rhombohedral YRh2Fe intermetallic [R3m, #160] / ML-r2SCAN / Drude plasma frequency 2.73 eV